Note: every value here is a machine-learned estimate of the named method's result; none was calculated or measured. Some random noise has been added.

Modelling the vacancy-centred Mg3TeV cluster in germanium with estimated HSE06, one finds that the vacancy-dopant cluster binding energy (amount by which the neutral cluster lies below all its isolated neutral parts) is 5.53 eV.
Estimated HSE06 predicts the binding energy (energy released when two neutral defects form a neutral pair) for a complex of a single O interstitial and one Sb atom in place of a host Si atom at nearest-neighbour separation in SiGe (F-43m) to be about 0.48 eV.
The pair binding energy (neutral charge states, negative if unbound) that estimated HSE06 assigns to the nearest-neighbour configuration of a single Sr atom replacing Si and the Cd_Ge substitutional defect in SiGe, ordered as zinc blende (the real alloy is random) is about 1.6 eV.
Here the binding energy of the added interstitial for a cluster of four In substituted next to a vacancy in silicon after capturing the Mn_i defect (remark: all defects neutral) is given by estimated HSE06 as about 1.7 eV.
The estimated HSE06 functional places the defect binding energy (pair and separate parts all uncharged, positive means bound) for a single Ta interstitial as a nearest neighbour of the Ga-on-Ge substitution in Ge at 1.5 eV.
The entry for interstitial Ta immediately neighbouring Cr at a site normally held by Si in Si (remark: all defects neutral) records the estimated HSE06 pair binding energy as about 2.7 eV.
For a complex of W on a host lattice site and the Pt-on-Ge substitution at nearest-neighbour separation in Ge (Fd-3m), estimated HSE06 gives the binding energy (neutral pair relative to its separate neutral parts, positive if bound) as 0.8 eV.
The estimated HSE06 value of the binding energy (energy released when two neutral defects form a neutral pair) for the Ru_Ge substitutional defect with S at an interstitial site as its nearest neighbour in germanium is about 1.0 eV.
For an extra Sc atom between lattice sites added to a vacancy decorated with one Be on adjacent substitutional sites in silicon, estimated HSE06 gives the trap binding energy (last interstitial only, all species neutral, positive if trapped) as 4.3 eV.
Estimated HSE06 | SiGe with the Zn interstitial sitting right next to substitutional C on the Si site | pair binding energy (neutral charge states, negative if unbound) | 0.6 eV
With estimated HSE06, the binding energy (separated minus paired, all defects neutral) for a defect pair in germanium with substitutional B next to the Ni_i defect is 1.05 eV.
Modelling one Pt atom in place of a host Ge atom in the first coordination shell of the Nb interstitial in germanium with estimated HSE06, one finds that the pair binding energy (neutral charge states, negative if unbound) is 1.86 eV.
Turning to the defect in Ge (Fd-3m) made by adding a single Ti interstitial to a vacancy whose nearest neighbours include two As, the estimated HSE06 interstitial detachment energy (cost of moving the added interstitial far from the cluster, all species neutral) amounts to 2.8 eV.
For a pair of adjacent defects in silicon comprising a substitutional Au atom and one Hf atom in place of a host Si atom, the estimated HSE06 neutral complex binding energy is about 1.0 eV.
The pair binding energy (neutral charge states, negative if unbound) that estimated HSE06 assigns to Mg occupying one Si site immediately neighbouring one S atom in place of a host Si atom in SiGe, ordered as zinc blende (the real alloy is random) is about 1.69 eV.
For a vacancy whose nearest neighbours include four P in Ge (Fd-3m) with interstitial H attached, we find the estimated HSE06 neutral-interstitial binding energy to be 1.8 eV.
When the H interstitial paired with the Nb interstitial at nearest-neighbour distance in SiGe, ordered as zinc blende (the real alloy is random) (remark: all defects neutral) is treated with estimated HSE06, the defect-pair binding energy is about 1.4 eV.
